Machine-learning estimates, not calculations

With ML-estimated HSE06, we obtain for the nearest-neighbour pair of the Li_Ga substitutional defect and substitutional In on the Ga site in cubic GaAs (remark: shallow levels aren't counted) a ε(0/-1) − E_V of 0.09 eV.

With ML-predicted HSE06, we obtain for Ge on the In sublattice paired with a single Mn atom replacing In at nearest-neighbour distance in InGaZnO4 (P2/m) (an ordered alloy) a binding energy (positive if they attract) (Ge_In(+1) + Mn_In(0) → Ge_In–Mn_In(+1)) of 0.01 eV.

Calculations on the +1 state of K_B with a neighbouring V_B in BAs (F-43m) (zinc-blende) with surrogate r2SCAN yield a long-range migration barrier of 3.45 eV.

Calculations on one Be atom in place of a host In atom immediately neighbouring a single Te atom replacing O in bixbyite In2O3 (Ia-3) with ML-estimated HSE06 yield a stabilization energy of the pair in Be_In(+1) + Te_O(+4) → Be_In–Te_O(+5) of 4.09 eV.

With ML-HSE06, we obtain for the Mg_Al-Sb_Al pair in alpha-Al2O3 (R-3c) a binding energy (positive if they attract) (Mg_Al(-1) + Sb_Al(0) → Mg_Al–Sb_Al(-1)) of 0.16 eV.

With surrogate HSE06, we obtain for Re on Hf's site next to a vacancy of O in monoclinic HfO2 (P21/c) a stabilization energy of the pair in Re_Hf(+2) + v_O(+2) → Re_Hf–v_O(+4) of -0.77 eV.

Calculations on the Cl interstitial next to Br at a site normally held by O in hexagonal La2O3 (P-3m1) with estimated HSE06 (remark: shallow levels aren't counted) yield a +1/0 thermodynamic level (from VBM) of 2.47 eV.

With ML-estimated HSE06, we obtain for the In-on-Ga substitution and an interstitial Fe atom on neighbouring sites in wurtzite GaN (remark: shallow levels aren't counted) a +1/0 ionization level above the VBM of 2.6 eV.

Calculations on the first-neighbour pair formed by Hf on the Cu sublattice and the Fe interstitial in Cu2O (Pn-3m) with ML-HSE06 yield an energy gain upon Hf_Cu(+1) + Fe_i(+1) → Hf_Cu–Fe_i(+2) of -0.3 eV.

With ML-r2SCAN, we obtain for Nb substituting Zn and migrating via a Zn vacancy carrying total charge 0 in ZnSe (zinc-blende) a migration energy of 1.69 eV.

Calculations on substitutional F on the C sublattice diffusing with a C vacancy in charge state +1 in C (diamond-cubic) with estimated r2SCAN yield a migration barrier of 5.85 eV.

With ML-predicted HSE06, we obtain for Cl on the C sublattice and F substituting for C side by side in 4H-SiC a binding energy for Cl_C(-1) + F_C(+1) → Cl_C–F_C(0) of 1.86 eV.

Calculations on Fe occupying one Ti site adjacent to La occupying one Ti site in rutile TiO2 with ML-estimated HSE06 yield a binding energy (positive if they attract) (Fermi level at the host's own trapped hole's level) of 0.37 eV.

Calculations on a complex of a single Cl interstitial and the Na interstitial at nearest-neighbour separation in silicon with ML-estimated HSE06 yield a complex binding energy, Cl_i(+1) + Na_i(+1) → Cl_i–Na_i(+2) of -0.06 eV.

With estimated HSE06, we obtain for Ag on Ga's site next to C on O's site in β-Ga2O3 (remark: shallow levels aren't counted) a ε(0/-1) referenced to the valence band edge of 3.4 eV.

Calculations on Nb on In's site next to interstitial vanadium (V, which isn't a vacancy) in zinc-blende InP (F-43m) with estimated HSE06 (remark: shallow levels aren't counted) yield a (0/+1) charge transition level above the VBM of 1.22 eV.

With surrogate HSE06, we obtain for the C interstitial next to Sn on the Al sublattice in wurtzite AlN (remark: shallow levels aren't counted) a ε(0/-1) − E_V of 3.22 eV.

Calculations on the F_O-Fe_i pair in α-quartz SiO2 (P3221) with ML-estimated HSE06 yield a complex binding energy, F_O(0) + Fe_i(0) → F_O–Fe_i(0) of 1.59 eV.

With ML-HSE06, we obtain for a Nb atom occupying a W site beside a Fe_W substitution in bulk 2H-WS2 a binding energy (positive if they attract) (Fe_W(-2) + Nb_W(-1) → Fe_W–Nb_W(-3)) of -1.12 eV.

Calculations on Ba_Zr with a neighbouring V_Zr [-6] in tetragonal ZrO2 with ML-HSE06 yield an energy barrier for diffusion (excluding formation) of 3.15 eV.

With surrogate HSE06, we obtain for H migration by the interstitial mechanism in LaAlO3 (R-3c) (rhombohedral, charge -1) a kinetic barrier to long-range diffusion of 1.02 eV.

Calculations on S on the Ge sublattice directly beside interstitial Li in germanium with estimated HSE06 (remark: shallow levels aren't counted) yield a transition level above valence band (+1/-1) of 0.73 eV.

With estimated HSE06, we obtain for substitutional Ga on the Ca site in the first coordination shell of Ti at a site normally held by Ca in CaF2 (Fm-3m) (remark: shallow levels aren't counted) a transition level above valence band (-1/-2) of 9.14 eV.

Calculations on substitutional niobium on the gallium sublattice next to a N_i interstitial in zinc-blende GaSb (F-43m) with ML-HSE06 yield a complex binding energy for total charge +1 of 0.29 eV.

Calculations on mobile interstitial Ta in charge state +3 in AlAs (zinc-blende) with estimated r2SCAN yield a long-range migration barrier of 1.71 eV.

With ML-HSE06, we obtain for Ge migration by the interstitial mechanism in Si2N2O (Cmc21) (orthorhombic, charge -2) a migration barrier of 1.02 eV.

With estimated HSE06, we obtain for a complex of one Ga atom in place of a host Zn atom and one O atom in an interstitial position at nearest-neighbour separation in wurtzite ZnO a binding energy for E_F pinned at the conduction band's bottom of -0.05 eV.

Calculations on Sn on Si's site next to a vacancy of N in beta-Si3N4 (P63/m) with estimated HSE06 yield a binding energy of the pair in charge state 0 of 1.97 eV.

Calculations on Ti migration by the vacancy mechanism in Y2O3 (Ia-3) (bixbyite, on Y's site, paired with a vacancy of Y, charge -4) with ML-predicted r2SCAN yield a long-range migration barrier of 2.48 eV.

With ML-predicted HSE06, we obtain for the S_O-C_i complex in MgO (Fm-3m) a stabilization energy of the pair in S_O(0) + C_i(-1) → S_O–C_i(-1) of 0.31 eV.

With surrogate HSE06, we obtain for Ge at a site normally held by B and C occupying one N site on neighbouring sites in cubic BN a complex binding energy for total charge +1 of 0.59 eV.